Estimates, from a fitted model

Columns: ML-estimated fundamental gap [electron volts]; ML-estimated melting temperature [kelvins]; ML-estimated formation enthalpy [eV per atom]
Gd$_{2}$CaSe$_{5}$O$_{14}$, 4.66, 1061, -1.92
Cs$_{0.24}$Rb$_{0.76}$SnI$_{3}$, 1.53, 645, -0.98
Sr$_{2}$Ba$_{2}$P$_{2}$O, 1.37, 1629, -1.75
Ta$_{4}$SrAg$_{2}$O$_{12}$, 3.37, 1834, -2.72
WPb$_{2}$CdO$_{6}$, 2.97, 1367, -1.67
MgRb$_{2}$Ge$_{3}$Se$_{8}$, 2.15, 870, -0.80
Cd$_{0.97}$Pb$_{0.03}$I$_{2}$, 3.35, 752, -0.69
Bi$_{0.33}$Sb$_{1.67}$Se$_{3}$, 0.97, 887, -0.26
InLiSO, 3.38, 1410, -1.55
AlN3Sc2 (C2/c), 2.56, 2393, -1.92
InAs$_{4}$Te$_{7}$, 0.61, 681, -0.11
SrSb$_{2}$F$_{12}$, 6.73, 648, -2.77
Fe2.84N0.024Li0.056O4, 2.06, 1684, -1.69
TeBr$_{6}$, 1.90, 334, -0.33
Co$_{2}$DyKSiS$_{6}$, 1.72, 1372, -1.20
LaLiSiSe$_{4}$, 2.77, 1291, -1.43